Compound & Functional & Remark & Work of separation with slabs frozen at the interface geometry [J m⁻²] \\
\hline
film of largely disordered AlY on a-HfO2 & ML-r2SCAN & a learned potential made the glass & 3.33 \\
Hf3Sc on amorphous HfO2 & ML-r2SCAN & a learned potential made the glass & 3.93 \\